# Approximate values from a learned model for materials that may not exist (not first-principles results)

At the ML-r2SCAN+rVV10 level, Zn2TiMg2La (Pmma, orthorhombic) shows a B0 of 58 GPa.
At the ML-r2SCAN meta-GGA level, La4SbN3 (P63/mmc) shows a B0 of 90 GPa.
At the ML-r2SCAN meta-GGA level, Sm3TaNiH5 (Pbcm) shows a B0 of 95 GPa.
According to ML-r2SCAN+rVV10, NbAl4Cu5Te12Au2 (P-1, triclinic) has a B0 of 45.9 GPa.